Compound & Space group & Method & r2SCAN E_g w/ SOC [eV] \\
\hline
SrPdTeO6 & P3m1 & ML-r²SCAN + SOC & 2.08 \\
C12H13ClTe8 & P-1 & ML-r²SCAN + SOC & 1.09 \\